Estimates from a network trained on simulations for possibly hypothetical materials.

formula  space group  case  functional  remark  result
glassy Ge8Se31Te61  -  -  ML-r²SCAN  a learned potential made the glass  ε(0) 25.4
tetragonal GaN4Ti8 (310)  I4/m, tetragonal  -  ML-r²SCAN  -  surface energy 2.12 J/m²
Ta3Al2C(110)/TiSi(210) interface  -  -  ML-r2SCAN+rVV10  this method failed a lab check  work of separation 3.16 J/m²
glassy La0.51Ba0.49OxNy (N/(N+O) = 0.47)  -  -  ML-r²SCAN  a learned potential made the glass  ε(0) 23.0
orthorhombic Ga2NdRh  Cmmm, orthorhombic  -  ML-r²SCAN  -  modulus of elasticity in shear 39.5 GPa
Ni2In3 in contact with O-terminated diamond(110)  -  -  ML-r2SCAN with HSE06 band edges  this method failed a lab check  n-type Schottky barrier height 3.72 eV
orthorhombic Ag2Nb8Pt19Ti4  Fmmm, orthorhombic  -  ML-r²SCAN  -  heat of formation -0.76 eV/atom
Ba7LaRh3  Cm  -  ML-r²SCAN  -  plasma frequency ωp 1.68 eV
LaCd(100)/RbO(001) interface  -  -  ML-r2SCAN+rVV10  this method failed a lab check  work of separation 0.26 J/m²
Ge(100)/Sr3GeO(010) interface  -  -  ML-r2SCAN+rVV10  this method failed a lab check  work of separation 1.54 J/m²
tetragonal NiPtSi4  P4/mmm, tetragonal  neutral Pt monovacancy, Pt-rich regime  ML-r²SCAN  -  E_f 2.94 eV
triclinic B4Cs2F16KRb  P-1, triclinic  -  ML-HSE  -  electronic contribution to the dielectric constant 1.86